## monoclinic LuV15Sr16O48 (Cm, No. 8), (20-1) face
ML-r2SCAN+U results
specific surface energy: 1.15 J m-2

## 1L GaTe on a Re (10-10) electrode
ML-r2SCAN+rVV10 with HSE06 band edges results
remark: this method failed a lab check
Schottky barrier to the conduction band: 0.86 eV

## monoclinic HfGeF8 (C2/c, No. 15)
ML-r2SCAN+rVV10 results
remark: without LO-TO splitting
highest optical phonon frequency at Γ: 744 cm⁻¹

## KNb0.5Sb0.5O3/CaSnO3 heterojunction, strained to LaScO3 (001)
an ML model of a dielectric-dependent hybrid + SOC results
remark: this method failed a lab check
band offset VBM(KNb0.5Sb0.5O3) − VBM(CaSnO3): 0.43 eV